AuNi2Pd3Zr3 in P-62m; ML-r2SCAN meta-GGA; predicted band gap 0.0 eV